Surrogate-model predictions

We ran surrogate r2SCAN+rVV10 on Nb(110) on MoB(112) (α-MoB structure) (remark: this method has passed no lab check, and failed one on pairs that react) and found that its work of separation is 4.77 J/m^2.